Machine-learning estimates, not calculations

ML-predicted r2SCAN+rVV10 run on Ir(100)/K2S(111) stack (remark: this method failed a lab check: work of separation) finished: W_sep = 0.6 J/m2
ML-predicted r2SCAN+rVV10 run on MnPt(001)/AgIn5Se8(001) stack (remark: this method failed a lab check: work of separation) finished: W_sep = 1.8 J/m2
ML-predicted r2SCAN+rVV10 run on CoSn2(110)/BaS(100) stack (remark: this method failed a lab check: work of separation) finished: W_sep = 0.7 J/m2
ML-predicted r2SCAN+rVV10 run on B13C2(01-12)/BaAg5(11-21) stack finished: W_sep = 2.7 J/m2